Estimates from a network trained on simulations for materials that may not exist.

ML-r2SCAN meta-GGA run on Sc4RuCa3 (P4/mmm) finished: interband part of Im ε(ω) at a photon energy of 1.5 eV = 17.0
ML-r2SCAN meta-GGA run on ZnNiCoZr (#216) finished: interband part of Im ε(ω) at a photon energy of 1.5 eV = 22.7
ML-r2SCAN meta-GGA run on Ni₁₂Sr₂Si₇ (#174) finished: interband part of Im ε(ω) at a photon energy of 1.5 eV = 22.2
ML-r2SCAN+U run on Cu₂LuO₄ (#227) finished: interband part of Im ε(ω) at a photon energy of 1.5 eV = 2.76
ML-r2SCAN meta-GGA run on Ga₂Zn₃Y₃ (#63) finished: interband part of Im ε(ω) at a photon energy of 1.5 eV = 24.3
ML-r2SCAN meta-GGA run on PtZn₆Ca₁₁ (#140) finished: interband part of Im ε(ω) at a photon energy of 1.5 eV = 16.3
ML-r2SCAN meta-GGA run on LaAg3Zn (I4mm) finished: interband part of Im ε(ω) at a photon energy of 1.5 eV = 19.3
ML-r2SCAN meta-GGA run on NiYSi₂ (#62) finished: interband part of Im ε(ω) at a photon energy of 1.5 eV = 18.3
ML-r2SCAN meta-GGA run on CuNi₂Ti₃ (#65) finished: interband part of Im ε(ω) at a photon energy of 1.5 eV = 14.8
ML-r2SCAN meta-GGA run on AuNi₂La₅ (#140) finished: interband part of Im ε(ω) at a photon energy of 1.5 eV = 28.7
ML-r2SCAN meta-GGA run on InSr₂Ge₃ (#69) finished: interband part of Im ε(ω) at a photon energy of 1.5 eV = 11.7
ML-r2SCAN meta-GGA run on Zr₃YC₂Te₂ (#156) finished: interband part of Im ε(ω) at a photon energy of 1.5 eV = 15.8
ML-r2SCAN meta-GGA run on HgFeRhY (#47) finished: interband part of Im ε(ω) at a photon energy of 1.5 eV = 25.6
ML-r2SCAN meta-GGA run on CuPdPt2 (I4/mmm) finished: interband part of Im ε(ω) at a photon energy of 1.5 eV = 32.3
ML-r2SCAN meta-GGA run on Zn₁₇MgY (#160) finished: interband part of Im ε(ω) at a photon energy of 1.5 eV = 40.7
ML-r2SCAN meta-GGA run on Al₂In₄La₃ (#12) finished: interband part of Im ε(ω) at a photon energy of 1.5 eV = 24.0
ML-r2SCAN meta-GGA run on SnIn₃RhBa (#51) finished: interband part of Im ε(ω) at a photon energy of 1.5 eV = 34.3
ML-r2SCAN meta-GGA run on ZnRhNb (#63) finished: interband part of Im ε(ω) at a photon energy of 1.5 eV = 27.7
ML-r2SCAN meta-GGA run on Ni₄BaAs₂ (#187) finished: interband part of Im ε(ω) at a photon energy of 1.5 eV = 17.3
ML-r2SCAN+rVV10 run on Ca4Sb2N (I4/mmm) finished: interband part of Im ε(ω) at a photon energy of 1.5 eV = 1.41
ML-r2SCAN meta-GGA run on InHfSc₂ (#225) finished: interband part of Im ε(ω) at a photon energy of 1.5 eV = 24.3
ML-r2SCAN meta-GGA run on InNi₄Th₂Ge₃ (#115) finished: interband part of Im ε(ω) at a photon energy of 1.5 eV = 16.3
ML-r2SCAN meta-GGA run on Hf3CuIn2 (Cmmm) finished: interband part of Im ε(ω) at a photon energy of 1.5 eV = 20.0
ML-r2SCAN meta-GGA run on PtPdSr₂N (#123) finished: interband part of Im ε(ω) at a photon energy of 1.5 eV = 13.6
ML-r2SCAN+rVV10 run on In₃La₁₂As₅P₃N (#62) finished: interband part of Im ε(ω) at a photon energy of 1.5 eV = 10.3
ML-r2SCAN meta-GGA run on Y₃Fe₂Si₂Sn₃ (#139) finished: interband part of Im ε(ω) at a photon energy of 1.5 eV = 19.4
ML-r2SCAN meta-GGA run on Ni₉CaSi₃ (#12) finished: interband part of Im ε(ω) at a photon energy of 1.5 eV = 28.5
ML-r2SCAN meta-GGA run on Zn₈Sc₈Mg₉Ba₃ (#111) finished: interband part of Im ε(ω) at a photon energy of 1.5 eV = 22.4
ML-r2SCAN meta-GGA run on Al₄CuMg (#63) finished: interband part of Im ε(ω) at a photon energy of 1.5 eV = 48.2
ML-r2SCAN meta-GGA run on TiPd₂Y₂ (#15) finished: interband part of Im ε(ω) at a photon energy of 1.5 eV = 24.6
ML-r2SCAN meta-GGA run on GaGd₂Ge₂ (#15) finished: interband part of Im ε(ω) at a photon energy of 1.5 eV = 22.5
ML-r2SCAN meta-GGA run on Mg2MnAc (P63/mmc) finished: interband part of Im ε(ω) at a photon energy of 1.5 eV = 26.2